Estimates for ideal, clean interfaces

TiC(100)/Co$_2$MnSn(100) junction by surrogate r2SCAN+rVV10 → ideal work of separation 4.75 J m-2
YOF(0001)/cubic ZnS(110) junction by surrogate r2SCAN+rVV10 → ideal work of separation 0.28 J m-2
Zr(0001) deposited on MoSi$_2$(001) by surrogate r2SCAN+rVV10 (remark: this method has passed no lab check, and failed one on pairs that react) → ideal work of separation 4.22 J m-2
LaS(100)/YZn(110) junction by surrogate r2SCAN+rVV10 → ideal work of separation 1.25 J m-2
Pm-3n Nb3Sn(110) on Pm-3m YAg(100) by surrogate r2SCAN+rVV10 → ideal work of separation 2.99 J m-2
tetragonal Ca4Sb2O(001)/hexagonal BaNiO3(11-20) stack by surrogate r2SCAN+rVV10 → ideal work of separation 1.27 J m-2
Cmmm BiTi8O7(010) on Pnma Ba3GeO(010) by surrogate r2SCAN+rVV10 (remark: this method failed a lab check: work of separation) → ideal work of separation 1.13 J m-2
MnPt(110)/TiRu(110) junction by surrogate r2SCAN+rVV10 → ideal work of separation 4.36 J m-2